an ML model of the study of adsorption in HSE06 (starting from r2SCAN's structures) gives ordered Sr1.5Ca0.5Ni (0 0 1) (C2/m) a HSE06 adsorption energy of CO of -0.9 eV.